ML-DFT (r2SCAN) gives the (01-1) surface of FeSc24Se23S24 [P1] an ionization energy of 5.61 eV.
ML-DFT (r2SCAN) predicts that a (10-14) slab of BaTi(BO3)2 (barium titanium borate) [R-3, no. 148] has an ionization energy of 6.21 eV.
ML-DFT (r2SCAN) gives the (11-1) Mn2MoO5 surface [C2/c, no. 15] an ionization energy of 5.04 eV.
ML-r2SCAN+rVV10 predicts that the (010) surface of Na2Te2O7 [Cmcm] has an ionization energy of 6.77 eV.